Estimates, from a fitted model

For each compound: ML-estimated energy gap [electronvolts]; ML-estimated shear modulus [GPa]; ML-estimated formation enthalpy [eV/atom]; ML-estimated Debye temperature [K]
CoGa0.96Nd0.04S: 0.79 58 -0.66 380
Sr0.99Bi0.01O: 5.17 58 -3.04 420
Yb1.8Er0.2O3: 4.83 67 -3.77 390
In0.21Ga0.79VO4 (P42/mnm, tetragonal): 2.85 54 -2.27 490
CoAsO4: 2.15 42 -1.34 410
Sr3CaBrFO6: 4.47 35 -2.55 360
Mo0.51W0.49S2: 2.01 41 -0.95 280
ZrS0.24Se1.76: 1.08 24 -1.54 220
CrBa6B3S12: 2.22 19 -1.66 230
CdO0.9F0.1 (Fm-3m, cubic): 2.71 43 -1.36 330
MgLiH3: 4.89 37 -0.32 750
Sr2Ni0.23Zn0.77TeO6: 4.04 49 -2.31 390
Al0.9Ga0.09As0.91P0.1: 2.19 43 -0.60 390
Zn3Cu2Br2O4: 2.17 23 -1.26 260
HfTe0.17S1.83: 1.17 26 -1.70 230
CdGdRbTe3: 2.03 12 -1.20 140
Ba0.9Zn0.1Br2O6: 5.13 14 -0.78 220
Zn0.6Cd0.4Se: 2.18 22 -0.80 230
NiPS1.86Se1.14: 1.46 21 -0.39 210
Hg2P3I: 1.57 21 -0.15 180
CuGaEuS3: 2.22 28 -1.33 270
SnAl2GeSe6 (Fdd2, orthorhombic): 1.74 16 -0.66 200
Cu2ZnSn0.7Ge0.3Se4: 1.07 26 -0.47 250
Rb0.8Cs0.2Cu2I3: 3.42 7.7 -0.79 120